| compound | symmetry | case | theory | remark | result |
|---|---|---|---|---|---|
| DyAl7N8 | Cm | Al and Dy on each other's sites, charge: 0 | ML-DFT-r2SCAN | - | energy required to interchange two atoms on nearby lattice sites -1.0 eV |
| TiAl (101) on a diamond-type C (111) substrate | - | - | ML-r²SCAN+rVV10 with HSE06 band edges | - | Schottky barrier to the conduction band 3.9 eV |
| TaBPtW | I4/mcm | - | ML-DFT-PBEsol | - | resistivity ρ at 300 K 36 uOhm cm |
| amorphous As52Sb9Se39 | - | - | an ML model of a learned potential | - | density (d) 4.5 g/cm^3 |
| amorphous Al0.69Sr0.31O0.64N0.47 | - | - | ML-DFT-r2SCAN | a learned potential made the glass | static dielectric constant 11 |
| ordered FeTe0.5Se1.5 | #6 | - | ML-DFT-r2SCAN | - | elastic shear modulus 36 GPa |
| Fm-3m Al(100) on C2/m CuNbO3(021) | - | - | ML-r²SCAN+rVV10 with HSE06 band edges | this method failed a lab check | Schottky barrier to the conduction band 0.3 eV |
| ordered K0.5Na0.5B4CN3 | #2 | - | ML-DFT-r2SCAN | - | E_form -1.0 eV atom⁻¹ |